Values estimated by a neural network:

At the ML-r²SCAN+rVV10 with HSE06 band edges level, I4/m Nb5Te4(100) on Fm-3m LiF(100) (remark: this method failed a lab check) shows a Schottky barrier height for electrons of 5.58 eV. At the ML-r²SCAN+rVV10 level, CoAl (110) on an orthorhombic perovskite-type NaTaO3 (120) substrate (remark: this method failed a lab check) shows an ideal work of separation of 0.98 J/m^2. According to an ML model of a dielectric-dependent hybrid + SOC, the SrSnxTi1−xO3 (x = 0.5)–KTaO3 heterointerface (substrate: PbTiO3(001)) (remark: this method failed a lab check) has a VBM of SrSn0.5Ti0.5O3 relative to KTaO3 of -0.11 eV. According to ML-r²SCAN+rVV10, amorphous Te49Se51 (remark: a learned potential made the glass) has a formation energy relative to the pure elements of 0.09 eV per atom.